Rough figures, taken from calculations and perturbed at random

HfO2 (P21/c), diffusion of hafnium-site titanium via hafnium vacancies, monoclinic, q = -4 by approximate HSE06 hybrid DFT -> migration energy barrier along the [0 0 1] direction 1.99 eV